README: all listed values are machine-learned estimates of what the stated method would give and should not be cited as calculations or measurements. Some random noise has been added.

[estimated HSE06] The neutral-pair binding energy (positive when the pair is more stable than its separate neutral parts) for the nearest-neighbour configuration of a vacant lattice site and one Cr atom in an interstitial position in Ge (Fd-3m) is 3.2 eV.
For a vacancy whose nearest neighbours include one Mg in Ge (Fd-3m) with one S atom in an interstitial position attached (remark: all defects neutral), estimated HSE06 gives the interstitial-to-cluster binding energy as 3.3 eV.
For the pairwise binding energy of silicon with substitutional C on the Si site sitting right next to an interstitial vanadium atom (remark: all defects neutral), estimated HSE06 yields about 0.20 eV.
Estimated HSE06 predicts the binding energy (drop in energy from two distant neutral defects to one neutral pair) for H at a site normally held by Ge directly beside Fe at an interstitial site in SiGe, ordered as zinc blende (the real alloy is random) to be 3.5 eV.
For an interstitial Ni atom attached to a vacancy whose nearest neighbours include one Sb in Si (Fd-3m), we find the estimated HSE06 trapping energy (energy released when the neutral cluster binds one more neutral interstitial) to be 2.95 eV.
Within the estimated HSE06 approximation, the neutral-pair binding energy (positive when the pair is more stable than its separate neutral parts) for the nearest-neighbour pair of Mn on the Si sublattice and the S_Ge substitutional defect in SiGe takes the value about 2.7 eV.
The estimated HSE06 data give the trap binding energy (last interstitial only, all species neutral, positive if trapped) for the dopant-decorated vacancy Zn3V in germanium after capturing the Mn_i defect as 2.1 eV.
